Output of a DFT surrogate for real and hypothetical materials (not simulated directly):

Nd2MgMnO6 (C2/m) | ML-r2SCAN+U and HSE06 | total (electronic + ionic) dielectric constant: 20.1
C11H9N3O (P-1) | ML-HSE06 | total (electronic + ionic) dielectric constant: 4.02
Bi2MnF8 (C2/m) | ML-r2SCAN+U and HSE06 | total (electronic + ionic) dielectric constant: 23.9
CaSiN2 (Pna21) | ML-r2SCAN | total (electronic + ionic) dielectric constant: 12.1
ScSbSe3 (Ama2) | ML-r2SCAN and r2SCAN+rVV10 | total (electronic + ionic) dielectric constant: 23.7
ZnCrF5 (P42/mmc) | ML-r2SCAN | total (electronic + ionic) dielectric constant: 6.7
Mg2ZrTiO6 (P21/c) | ML-r2SCAN | total (electronic + ionic) dielectric constant: 52.3
Dy2GeO5 (C2/c) | ML-r2SCAN | total (electronic + ionic) dielectric constant: 11.3
Mg2SbI (I-42d) | ML-r2SCAN and r2SCAN+rVV10 | total (electronic + ionic) dielectric constant: 8.9
Mg2PtF4 (C2/c) | ML-r2SCAN | total (electronic + ionic) dielectric constant: 7.0
CoTe (P63mc) | ML-r2SCAN+rVV10, with HSE06's ε∞ | total (electronic + ionic) dielectric constant: 10.6
Na3C3Se2S3N (Pbcm) | ML-r2SCAN | total (electronic + ionic) dielectric constant: 6.6